Estimated by a model fitted to DFT

Calculations on a complex of the Al_Zn substitutional defect and F at an interstitial site at nearest-neighbour separation in zinc-blende ZnS with ML-estimated HSE06 (remark: shallow levels aren't counted) yield a ε(+1/0) above the valence band maximum of 0.02 eV.

Calculations on Cd substituting for Mg beside a B_Mg substitution in B1 MgO with estimated HSE06 (remark: shallow levels aren't counted) yield a transition level above valence band (+1/0) of 5.41 eV.

With ML-estimated HSE06, we obtain for the O_C substitutional defect immediately neighbouring Au occupying one Si site in 4H-SiC a binding energy when E_F lies at the valence band's top of 1.4 eV.

With ML-predicted r2SCAN, we obtain for Cd on interstitial sites, q = 0 in ZrO2 (monoclinic) an activation energy for migration of 2.11 eV.

With ML-estimated HSE06, we obtain for a single Mg atom replacing Ge directly beside the Al-on-Ge substitution in rutile GeO2 (P42/mnm) a neutral complex dissociation energy of 0.83 eV.

Calculations on the Ga_O-In_Ga pair in beta-Ga2O3 with ML-predicted HSE06 yield a binding energy of the -1 complex of 0.11 eV.

Calculations on a single Ca atom replacing Zn in the first coordination shell of substitutional C on the Zn site in zinc-blende ZnSe (F-43m) with ML-predicted HSE06 yield a binding energy evaluated at the valence band's top of 0.43 eV.

With ML-predicted HSE06, we obtain for the nearest-neighbour configuration of substitutional Br on the N site and an empty Ga lattice site in wurtzite GaN (P63mc) a complex binding energy, Br_N(+2) + v_Ga(-2) → Br_N–v_Ga(0) of 4.21 eV.

Calculations on substitutional carbon on the hafnium sublattice next to substitutional tantalum on the hafnium sublattice in monoclinic HfO2 with surrogate HSE06 (remark: shallow levels aren't counted) yield an energy of the +1/-1 transition below the conduction band bottom of 1.68 eV.

Calculations on As atom at an interstitial site [+1] in wurtzite AlN with ML-r2SCAN yield a rate-limiting migration barrier of 1.17 eV.

With estimated HSE06, we obtain for Ge on In's site next to Sc on Ga's site in CuAu-I ordered InGaAs2 (P-4m2) (an ordered alloy) a charge-conserving binding energy for Ge_In(+1) + Sc_Ga(0) → Ge_In–Sc_Ga(+1) of 0.05 eV.

Calculations on substitutional Na on the Sr site and the C_i defect on neighbouring sites in tetragonal SrTiO3 (I4/mcm) with ML-predicted HSE06 (remark: shallow levels aren't counted) yield a ε(0/-1) above the valence band maximum of 2.99 eV.

Calculations on C substituting for O immediately neighbouring the Y_Si substitutional defect in α-quartz SiO2 with ML-HSE06 yield a fixed-charge binding energy (q = +1) of 4.74 eV.

With ML-predicted HSE06, we obtain for Lu on Y's site next to Lu on Y's site in cubic Y2O3 (Ia-3) (remark: shallow levels aren't counted) a charge transition level (+1/0) below the conduction band minimum of 5.27 eV.

With ML-predicted HSE06, we obtain for a beryllium atom occupying a hafnium site paired with a lanthanum atom occupying a zirconium site in HfZrO4 (Pc) (an ordered alloy) an energy released by the reaction Be_Hf(+1) + La_Zr(0) → Be_Hf–La_Zr(+1) of 1.68 eV.

With ML-r2SCAN, we obtain for Br atom at an interstitial site, q = +3 in Y3Al5O12 (Ia-3d) (garnet) a migration barrier of 1.56 eV.

With estimated HSE06, we obtain for an extra O atom between lattice sites directly beside one Sn atom in place of a host La atom in hexagonal La2O3 (P-3m1) an energy released by the reaction Sn_La(+1) + O_i(+2) → Sn_La–O_i(+3) of -0.05 eV.

Calculations on the La_In-Re_In pair in zinc-blende InP with ML-HSE06 yield a defect-pair binding energy for La_In(0) + Re_In(+2) → La_In–Re_In(+2) of 0.15 eV.

Calculations on the Hf_Ga-V_Ga pair in zinc-blende GaAs with estimated HSE06 yield a reaction energy gain for Hf_Ga(+1) + v_Ga(-1) → Hf_Ga–v_Ga(0) of 0.56 eV.

With ML-estimated r2SCAN, we obtain for iodine migration by the interstitial mechanism in ZnO (P63mc) (wurtzite, charge +1) a migration barrier of 0.6 eV.

With surrogate HSE06, we obtain for the C-on-Si substitution as a nearest neighbour of Ag substituting for Si in diamond cubic Si (Fd-3m) a neutral binding energy of 0.77 eV.

Calculations on a complex of substitutional In on the Ti site and an extra Na atom between lattice sites at nearest-neighbour separation in anatase TiO2 with estimated HSE06 (remark: shallow levels aren't counted) yield a (+2/+1) level measured from the valence band maximum of 0.64 eV.

With estimated HSE06, we obtain for gallium at an aluminum site paired with a C_i interstitial in alpha-Al2O3 (remark: shallow levels aren't counted) a 0/-1 level relative to the VBM of 5.08 eV.

With ML-estimated HSE06, we obtain for P on the C sublattice immediately neighbouring one H atom in place of a host C atom in diamond an energy gain upon H_C(-3) + P_C(+1) → H_C–P_C(-2) of 5.29 eV.

Calculations on the V_Ce defect in the first coordination shell of Al substituting for Ce in ceria (CeO2) with surrogate HSE06 yield a fixed-charge binding energy (q = -1) of 0.92 eV.

With surrogate r2SCAN, we obtain for the -1 state of vacancy-mediated Fe_Be (V_Be partner) in wurtzite BeO a migration barrier of 2.2 eV.

Calculations on the nearest-neighbour configuration of As on the Zn sublattice and an interstitial Fe atom in sphalerite ZnTe with ML-estimated HSE06 (remark: shallow levels aren't counted) yield a ε(0/-1) measured down from the conduction band edge of 0.95 eV.

With surrogate HSE06, we obtain for an Ag_Si substitution paired with Ga on the Si site in orthorhombic Si2N2O an equilibrium binding energy at the valence band's top of 0.5 eV.

Calculations on substitutional Zn on the La site with the Na-on-Al substitution as its nearest neighbour in rhombohedral LaAlO3 with ML-predicted HSE06 (remark: shallow levels aren't counted) yield a 0/-1 transition level relative to the CBM (downward) of 4.61 eV.

Calculations on S migration by the interstitial mechanism in WSe2 (P63/mmc) (bulk 2H, charge 0) with surrogate r2SCAN yield a migration barrier of 1.02 eV.

Calculations on interstitially diffusing C in the 0 charge state in zinc-blende CdTe with surrogate HSE06 yield an activation energy for migration of 0.85 eV.

With ML-predicted HSE06, we obtain for Zn substituting for Ge and one Ga atom in place of a host Ge atom on neighbouring sites in germanium an energy gain upon Ga_Ge(-1) + Zn_Ge(-2) → Ga_Ge–Zn_Ge(-3) of -0.88 eV.